Surrogate-model predictions

{"compound": "tetragonal MoSi₂(101) on a rhombohedral BaGeF₆(112̄0) substrate", "method": "surrogate r²SCAN+rVV10", "remark": "this method failed a lab check: work of separation", "work of separation [J/m²]": 0.71}